A fitted model's guesses for real and hypothetical materials:

crystal & space group & method & remark & result \\
\hline
Fm-3m Al(110) on P21/c Ba3P14(010), fit 3 & - & ML-r2SCAN+rVV10 with HSE06 band edges & this method failed a lab check & n-type barrier height 0.76 eV \\
tetragonal Ti4CrFePt5 & I-42m & ML-DFT (r2SCAN) & - & bare plasma frequency ωpl 3.22 eV \\